Estimates for ideal, clean interfaces

## W(111) [Im-3m]/cubic ErMg(111)
ML-predicted r2SCAN+rVV10 results
work of separation: 3.62 J/m²

## Im-3m W(110) on Pnnm Bi2O2S(021)
ML-predicted r2SCAN+rVV10 results
remark: this method failed a lab check: work of separation
work of separation: 1.9 J/m²

## P4/nmm HfSiS(001) on Pcca BiGaO3(100)
ML-predicted r2SCAN+rVV10 results
remark: this method failed a lab check: work of separation
work of separation: 0.83 J/m²

## P63/mmc K3As(0001) on R-3 CaSnO3(0001)
ML-predicted r2SCAN+rVV10 results
work of separation: 1.32 J/m²

## rhombohedral PtTe(0001)/hexagonal ThNi2(10-11)
ML-predicted r2SCAN+rVV10 results
work of separation: 1.72 J/m²

## cubic TiCoSb(110)/rhombohedral BaSnF6(01-12)
ML-predicted r2SCAN+rVV10 results
work of separation: 0.65 J/m²

## P4/mmm NbIr(110) on Fm-3m TiN(100)
ML-predicted r2SCAN+rVV10 results
work of separation: 2.96 J/m²

## hexagonal Ni3N(10-11)/orthorhombic SiSe2(110)
ML-predicted r2SCAN+rVV10 results
remark: this method failed a lab check: work of separation
work of separation: 1.31 J/m²